| Formula | Symmetry | Theory | Result |
|---|---|---|---|
| Lu4Ca3O9 | Cmm2 | ML-r2SCAN0 | electronic dielectric constant 3.41 |
| KPt2Te3 | R-3m | ML-DFT-HSE06 | electronic dielectric constant 10.9 |
| BeBa4Se5 | I-4 | ML-DFT-r2SCAN | optical dielectric constant calculated with r2SCAN 5.17 |
| Be3CdS4 | I-42m | ML-DFT-r2SCAN | optical dielectric constant calculated with r2SCAN 5.17 |
| Ba5B4O10F2 | C2/c | ML-DFT-HSE06 | electronic dielectric constant 2.78 |
| Eu2TeBr2 | R-3m | ML-DFT-r2SCAN | optical dielectric constant calculated with r2SCAN 4.73 |
| In2Sc2CaS7 | P4_2/nmc | ML-DFT-HSE06 | electronic dielectric constant 5.83 |
| LuFe3(InO3)4 | R32 | ML-DFT-HSE06 | electronic dielectric constant 4.61 |